# A fitted model's guesses (not simulated directly)

ML-r²SCAN with HSE06 band edges predicts that a C-for-P substitution (C_P) in Be2Ge2As3P in C2, no. 5 (remark: further charges may be stable) has a transition level ε(0/-) measured from the VBM of 0.03 eV.